Machine-learning estimates, not calculations

Compound	Functional	Work of separation per unit area [J m-2]
P63/mmc Ti2AlC(0001) on Pnma ZrPtGe(001)	ML-r2SCAN+rVV10	4.48